Neural-network predictions for known or invented materials.

Task: estimate the ML-r2SCAN+rVV10 result for amorphous Bi68Co32 oxide (remark: a learned potential made the glass).
Answer: formation energy -1.36 eV/atom

Task: estimate the ML-r2SCAN+rVV10 result for Ba6Na3AgN3 [#26].
Answer: formation energy -0.35 eV per atom

Q: What does ML-r2SCAN+rVV10 give for CsSrSbCl6 [P312]?
A: The hole mass is 16.7 m_e.

Q: What does ML-r2SCAN give for a dilute Zn impurity in Sn (tin) [#141]?
A: The heat of solution from its element is 0.35 eV.

Task: estimate the ML-RPBE result for the (1 0 2) surface plane of IrNiP2 [#123].
Answer: adsorption energy of O by RPBE 0.24 eV

Task: estimate the ML-r2SCAN with HSE06 band edges result for the YIn3/Si (001) metal-semiconductor junction (remark: this method failed a lab check).
Answer: electron barrier 0.16 eV

Q: What does ML-r2SCAN+rVV10 give for GeGaS2 [#72]?
A: The estimated band gap is 0.00 eV.

Q: What does ML-r2SCAN+rVV10 give for amorphous Cu66B34 oxide (remark: a learned potential made the glass)?
A: The density is 4.36 g/cm³.

Task: estimate the ML-r2SCAN with HSE06 band edges result for the Mo3Si/GaN (0001) metal-semiconductor junction (remark: this method failed a lab check).
Answer: electron barrier 0.92 eV

Q: What does ML-HSE06 give for the (0 0 1) surface plane of SrPbF4 [#14] (from the bulk band edges)?
A: The ionization energy is 6.95 eV.

Task: estimate the ML-r2SCAN+U result for Mn3Co5SbO15 [P4/mbm].
Answer: estimated band gap 0.69 eV

Q: What does ML-r2SCAN give for the (11-21) surface of Hf2AgH3 [P-3m1]?
A: The surface energy is 1.30 J/m².

Task: estimate the ML-HSE06+D3 result for NbReS4 [#51].
Answer: formation energy -1.00 eV per atom

Q: What does ML-r2SCAN with HSE06 band edges give for a substitutional O impurity at the Br site in Cu3P4S3Br3 [#62] (remark: further charges may be stable)?
A: The transition level above valence band (+1/0) is 0.36 eV.

Task: estimate the ML-r2SCAN+rVV10 with HSE06 band edges result for Ni (001) on B-type pentoxide-type Nb2O5 (110).
Answer: electron barrier 0.97 eV

Q: What does ML-r2SCAN give for In6Co4Cu3As3P3S11 [#119]?
A: The formation energy is -0.47 eV per atom.

Task: estimate the ML-r2SCAN result for YPdIn [#194].
Answer: estimated band gap 0.00 eV

Task: estimate the ML-r2SCAN result for the (11-24) surface plane of Ca3AsGaO3 [#194].
Answer: surface energy 1.02 J/m²

Q: What does ML-r2SCAN+rVV10 give for the (0 1 0) surface plane of MgO6H12I8 [#2]?
A: The surface energy is 0.20 J/m².

Q: What does ML-r2SCAN+rVV10 give for CaPdIn [#62]?
A: The plasma frequency is 4.28 eV.

Task: estimate the ML-r2SCAN result for Y3Ir6Al2 [Im-3m].
Answer: plasma frequency 2.44 eV

Q: What does ML-r2SCAN+rVV10 give for amorphous SiC1.128 (mass density 2.376 g cm⁻³) (remark: a learned potential made the glass)?
A: The formation energy is 0.36 eV/atom.

Task: estimate the ML-HSE06 + spin-orbit coupling result for the Si0.625Ge0.34375Sn0.03125/Si1−xGex (x = 0.75) heterojunction, coherently strained to (001)-oriented Si0.875Sn0.125 (remark: this method failed a lab check).
Answer: electron barrier from the first layer into the second 0.26 eV

Q: What does an ML model of a learned potential give for amorphous Ta–Si–Y–O–N (14.8 at.% Ta, 14.1 at.% Si, 3.9 at.% Y, 59.1 at.% O and 8.1 at.% N)?
A: The density is 5.12 g/cm³.